Estimates, from a fitted model

# ML-estimated band gap [electron-volts]; ML-estimated volume per atom [Å³]; ML-estimated elastic modulus [GPa]; ML-estimated thermal conductivity [W m⁻¹ K⁻¹]; ML-estimated shear modulus G [GPa]
BaNa₉CuBiAs₂₁ | 1.09, 26, 38, 0.92, 15.5
Co0.5Al0.5Te2 | 0.42, 25, 67, 1.82, 27.2
HoSc₀.₃Cr₀.₇O₃ | 3.14, 11.4, 240, 2.71, 98
Ge5AuSe8 | 1.41, 25, 37, 0.90, 14.5
Hf2In2Se3N4O7 | 2.95, 17.9, 59, 2.14, 22.7
Ba₀.₉₅Sr₀.₀₅PdI₄O₁₂ | 1.95, 16.5, 39, 1.24, 14.8
Ca₃PdRu₂O₉ | 0.65, 11.9, 160, 2.98, 61
In₁.₇₁Sn₀.₂₉O₃ | 3.55, 12.6, 170, 5.6, 64
Li₂KEuCl₆ [Fm3̄m] | 3.07, 24, 30, 1.26, 11.7
GaTeRh | 0.87, 19.6, 120, 6.1, 46.8
BaBiAs1.8Si1.2 | 0.66, 28, 57, 1.54, 22.4
Bi₁.₁₇Sb₀.₈₃Te₄Pb | 0.19, 33, 51, 0.92, 20.1
Sr₄V₂(Te₂O₇)₃ [Fdd2] | 2.90, 15.5, 68, 1.15, 26.8
Pb₀.₈Sr₀.₂Se | 0.69, 29, 65, 0.95, 26.0
Cs₂NaTbF₆ | 9.41, 18.7, 49, 1.05, 19.9
AgInSe₁.₈₄Te₀.₁₆ | 1.19, 28, 38, 0.61, 13.6
Pt₃Sn₂.₄₃Sb₀.₅₇Se₈ | 1.02, 24, 50, 1.39, 19.7
SiSnBSbO6 | 3.51, 14.4, 73, 3.38, 28.9
SrHgS2 | 2.17, 26, 50, 0.87, 19.3
Na₂SnAs₂S₆ | 1.90, 24, 32, 1.01, 12.6
EuCeAgS3 [Pnma] | 1.88, 24, 72, 1.09, 27.9
Sr₃Sc₂Cu₂Se₂O₅ | 2.83, 16.0, 120, 2.17, 44.6
Mo₀.₅₂W₀.₄₈S₂ | 2.01, 17.7, 100, 77, 41.2
Ce₀.₈₈Y₀.₁₂O₂ [Fm3̄m] | 3.14, 13.3, 210, 7.9, 80